Estimated by a model fitted to DFT

monoclinic hafnium oxide, interstitial vanadium diffusion, charge state +5; surrogate HSE06; migration barrier: 2.16 eV